Estimated by a model fitted to DFT

At the estimated r²SCAN+rVV10 level, Im-3m V(100) on P63mc BeO(10-10) (remark: this method failed a lab check: work of separation) shows a work of interfacial separation of 1.2 J/m2.

At the estimated r²SCAN+rVV10 level, P63/mmc Ti3Al(20-21) on P-421c Pd4S(100) shows a work of interfacial separation of 5 J/m2.

At the estimated r²SCAN+rVV10 level, C2/m MgV2O6(001) on P42/mcm AgTaF6(110) shows a work of interfacial separation of 0.6 J/m2.

At the estimated r²SCAN+rVV10 level, GdAlO₃(001) (Pnma) covered by K(100) (Im3̄m) (remark: this method failed a lab check: work of separation) shows a work of interfacial separation of 0.6 J/m2.

According to estimated r²SCAN+rVV10, Ba₃MgNb₂O₉(011̄1) (P3̄m1) covered by WSe₂(0001) (P6₃/mmc) has a work of interfacial separation of 0.5 J/m2.

According to estimated r²SCAN+rVV10, HfO₂(010) (Pbca) covered by ZrS₃(001) (P2₁/m) has a work of interfacial separation of 0.3 J/m2.

At the estimated r²SCAN+rVV10 level, NiTe₂(0001) (P3̄m1) covered by Pd₃Te₂(110) (Cmcm) shows a work of interfacial separation of 1 J/m2.

At the estimated r²SCAN+rVV10 level, MoS₂(0001) (P6₃/mmc) covered by Cu₃Au(111) (Pm3̄m) (remark: this method failed a lab check: work of separation) shows a work of interfacial separation of 0.9 J/m2.

At the estimated r²SCAN+rVV10 level, Ag₂O₃(110) (Fdd2) covered by BiF₃(100) (Pnma) shows a work of interfacial separation of 0.8 J/m2.

According to estimated r²SCAN+rVV10, CdO(100) (Fm3̄m) covered by Sr₃V₂O₈(0001) (R3̄m) has a work of interfacial separation of 0.7 J/m2.

According to estimated r²SCAN+rVV10, GaN(110) (F4̄3m) covered by MgH₂(101) (P4₂/mnm) has a work of interfacial separation of 2 J/m2.

According to estimated r²SCAN+rVV10, Co₃O₄(110) (Fd3̄m) covered by ZrOS(110) (P2₁3) has a work of interfacial separation of 1.9 J/m2.

According to estimated r²SCAN+rVV10, FePt(100) (P4/mmm) covered by Pd₅B₂(100) (C2/c) has a work of interfacial separation of 3.7 J/m2.

At the estimated r²SCAN+rVV10 level, P21/c TlAsS2(001) on P3121 Te(10-10) shows a work of interfacial separation of 0.3 J/m2.

According to estimated r²SCAN+rVV10, P63/mmc Zr2InN(0001) on Pnma CaSnO3(010) (remark: this method failed a lab check: work of separation) has a work of interfacial separation of 4.7 J/m2.

At the estimated r²SCAN+rVV10 level, I4/mcm Mo5Si3(100) on Pm-3n Mo3Ge(100) shows a work of interfacial separation of 4.7 J/m2.

At the estimated r²SCAN+rVV10 level, Fd-3m HfW2(111) on P63/mmc Ti(0001) shows a work of interfacial separation of 5.8 J/m2.

According to estimated r²SCAN+rVV10, Cmcm HfTe5(021) on I4/m CsAgO(101) (remark: this method failed a lab check: work of separation) has a work of interfacial separation of 0.4 J/m2.

According to estimated r²SCAN+rVV10, Cmcm TaB(001) on P-3m1 AgScSe2(10-12) (remark: this method failed a lab check: work of separation) has a work of interfacial separation of 2.1 J/m2.

At the estimated r²SCAN+rVV10 level, AlInP₂(112) (P4̄m2) [zincblende (110)] covered by Zr₅Al₃C(101̄0) (P6₃/mcm) (remark: this method failed a lab check: work of separation) shows a work of interfacial separation of 2.1 J/m2.

At the estimated r²SCAN+rVV10 level, ZnPtF₆(011̄2) (R3̄) covered by ScAl₃N₄(010) (Cm) [wurtzite (11-20)] shows a work of interfacial separation of 1.8 J/m2.

According to estimated r²SCAN+rVV10, Fm-3m ZrB12(111) on P63/mmc BN(0001) (remark: this method failed a lab check: work of separation) has a work of interfacial separation of 0.4 J/m2.

According to estimated r²SCAN+rVV10, Ca(111) (Fm3̄m) covered by Ni(111) (Fm3̄m) has a work of interfacial separation of 2.7 J/m2.

According to estimated r²SCAN+rVV10, TiO₂(112) (I4₁/amd) covered by Ir(111) (Fm3̄m) (remark: this method failed a lab check: work of separation) has a work of interfacial separation of 1.1 J/m2.

At the estimated r²SCAN+rVV10 level, BaSnF₆(011̄2) (R3̄) covered by KBiS₂(112̄0) (R3̄m) shows a work of interfacial separation of 0.5 J/m2.

At the estimated r²SCAN+rVV10 level, a Nb(110) coating on matlockite-structured BiOCl(001) (remark: this method failed a lab check: a work of adhesion's change between two substrates) shows a work of separation (WoS) of 1.2 J/m2.

At the estimated r²SCAN+rVV10 level, In₄Se₃(010) (Pnnm) covered by Fe₃Si(100) (Fm3̄m) (remark: this method failed a lab check: work of separation) shows a work of interfacial separation of 1.6 J/m2.

According to estimated r²SCAN+rVV10, CuInSe₂(103) (I4̄2d) covered by CoB(001) (Pnma) (remark: this method failed a lab check: work of separation) has a work of interfacial separation of 2.1 J/m2.

At the estimated r²SCAN+rVV10 level, CuAu(101) on MoO2(010) (tugarinovite structure) (remark: this method has passed no lab check, and failed one on pairs that react) shows a work of separation (WoS) of 0.8 J/m2.

At the estimated r²SCAN+rVV10 level, Fm-3m Au(111) on Pm-3m LaZn(100) shows a work of interfacial separation of 2.9 J/m2.

According to estimated r²SCAN+rVV10, IrO₂(100) (P4₂/mnm) covered by ErSb(100) (Fm3̄m) has a work of interfacial separation of 2.8 J/m2.

According to estimated r²SCAN+rVV10, ScNi₂(100) (Fd3̄m) covered by TiSi₂(010) (Cmcm) has a work of interfacial separation of 4.4 J/m2.